Estimates, from a fitted model

For each compound: ML-estimated bulk modulus B [GPa]; ML-estimated mean atomic volume [Å³]
ScIn0.5B0.5O3 170 11.14
Al2.01SiO5.6F0.4H0.43 170 9.46
N1 Rb1 Se1 Si1 29 23.6
SrBr<sub>0.92</sub>FCl<sub>0.08</sub> 51 21.5
Ti0.98Zr0.02N0.91 300 9.75
Bi1 Co1 Pr1 74 23.5
YW2 170 19.85
N2 Ru1 340 8.64
Br<sub>0.01</sub>N<sub>0.99</sub>OTa 290 11.07
CoSbH3PtF12 24 12.46
Cs1 In1 O12 Si2 Tm4 130 13.46
Au2 Ba1 O16 Se4 22 16.04
Eu2Si2O7 130 12.97
Sm1 Ta1 77 24.8
C1 F2 N2 Pr2 100 14.97
Sm2Zr1.94Ti0.06O7 170 13.50